Approximate values: calculated results with some random noise added.

For IrSi(010) deposited on AlN(0001)A (remark: this method failed a lab check: work of separation), approximate r2SCAN+rVV10 gives the work of separation as about 3.53 J/m^2.
For a Ca substitutional on Al adjacent to a Si substitutional on Al in wurtzite AlN (P6_3mc) (remark: at or just beyond a band edge in HSE06), the (-2/0) CTL above the VBM at the approximate DFT-HSE06 level of theory is about 5.81 eV.
System: an interstitial H atom adjacent to an interstitial H atom in hafnon (HfSiO4); functional: approximate DFT-HSE06; binding energy of the complex (isolated defects minus complex) for neutral defects: 4.04 eV.
The value we adopt for the approximate DFT-r2SCAN energy of partitioning from GaN into In0.25Ga0.75N of substitutional O on the N site at the In0.25Ga0.75N/GaN(0001) interface (2.85·10¹⁴ at./cm²) is about -0.48 eV.
We consider Ru2Si/AlN(10-10) (remark: this method failed its lab check), for which the approximate r2SCAN with HSE06 band edges p-type barrier height is about 2.5 eV.
The approximate DFT-r2SCAN number for the metastable (-5/-4) CTL above the VBM of a Ge substitutional on Zr adjacent to a vacancy on the Zr sublattice in baddeleyite (ZrO2) (remark: Ge_Zr–v_Zr(-4) may not be converged) is 3.49 eV.
The table lists the approximate DFT-HSE06 binding energy of the complex (isolated defects minus complex) for neutral defects for an interstitial H atom adjacent to an interstitial O atom in Ge-I as about 0.77 eV.
